Estimates for ideal, clean interfaces

Pm-3m HfRu(111) on P-3m1 SnSe2(0001) was studied in ML-r2SCAN+rVV10 (remark: this method failed a lab check: work of separation), where its work per unit area to separate the interface into two free surfaces equals 2.94 J/m².
orthorhombic PdGe(101) on top of cubic TiN(100) was studied in ML-r2SCAN+rVV10, where its work per unit area to separate the interface into two free surfaces equals 1.34 J/m².
rock-salt KF(100) on top of orthorhombic YCuS2(100) was studied in ML-r2SCAN+rVV10, where its work per unit area to separate the interface into two free surfaces equals 0.49 J/m².
P63/mmc Ta4AlC3(0001) on Fm-3m Co2FeAl(110) was studied in ML-r2SCAN+rVV10, where its work per unit area to separate the interface into two free surfaces equals 4.93 J/m².
SiC(110) [F-43m] on top of cubic LiI(100) was studied in ML-r2SCAN+rVV10, where its work per unit area to separate the interface into two free surfaces equals 0.44 J/m².
body-centered tetragonal In(101) on top of rhombohedral NaNO3(10-11) was studied in ML-r2SCAN+rVV10 (remark: this method failed a lab check: work of separation), where its work per unit area to separate the interface into two free surfaces equals 0.26 J/m².
Within ML-r2SCAN+rVV10, tetragonal Zr2Si(211) on top of rhombohedral Bi2Se3(0001) (remark: this method failed a lab check: work of separation) is found to have a work per unit area to separate the interface into two free surfaces of 1.85 J/m².
hcp Lu(10-11) on top of tetragonal ZrO2(101) was studied in ML-r2SCAN+rVV10 (remark: this method failed a lab check: work of separation), where its work per unit area to separate the interface into two free surfaces equals 2.45 J/m².
fcc Co(100) on top of AlB2-type ThNi2(10-10) was studied in ML-r2SCAN+rVV10, where its work per unit area to separate the interface into two free surfaces equals 4.55 J/m².
orthorhombic Co2Si(001) on top of monoclinic CaGa4O7(20-1) was studied in ML-r2SCAN+rVV10 (remark: this method failed a lab check: work of separation), where its work per unit area to separate the interface into two free surfaces equals 1.6 J/m².
cubic HfRu(110) on top of cubic Nb3Pt(110) was studied in ML-r2SCAN+rVV10, where its work per unit area to separate the interface into two free surfaces equals 4.41 J/m².
cubic VH2(111) on top of CsCl-type YbIn(110) was studied in ML-r2SCAN+rVV10, where its work per unit area to separate the interface into two free surfaces equals 2 J/m².